Estimated by a model fitted to DFT

[ML-estimated r2SCAN+rVV10] Co₂FeAl(110) [Fm3̄m]/HoTl(100) [Pm3̄m] interface: W_sep = 3.23 J m-2
[ML-estimated r2SCAN+rVV10] GaN(101̄0) [P6₃mc]/GaF₃(011̄2) [R3̄c] interface: W_sep = 1.06 J m-2
[ML-estimated r2SCAN+rVV10] ZrTe(112̄0) [P6̄m2]/AgAlTe₂(103) [I4̄2d] interface (remark: this method failed a lab check: work of separation): W_sep = 1.1 J m-2
[ML-estimated r2SCAN+rVV10] PdAs₂(110) [Pa3̄]/C(0001) [P6₃/mmc] interface: W_sep = 0.31 J m-2
[ML-estimated r2SCAN+rVV10] AuSn(0001) [P6₃/mmc]/Bi₂Te₂Se(0001) [R3̄m] interface (remark: this method failed a lab check: work of separation): W_sep = 0.81 J m-2
[ML-estimated r2SCAN+rVV10] HfH₂(101) [I4/mmm]/Al₂O₃(011̄2) [R3̄c] interface (remark: this method failed a lab check: work of separation): W_sep = 1.18 J m-2
[ML-estimated r2SCAN+rVV10] PtIn₂(110) [Fm3̄m]/BaZnF₄(110) [Cmc2₁] interface (remark: this method failed a lab check: work of separation): W_sep = 0.68 J m-2
[ML-estimated r2SCAN+rVV10] ScSi(001) [Cmcm]/Ti₅Si₃(0001) [P6₃/mcm] interface: W_sep = 2.99 J m-2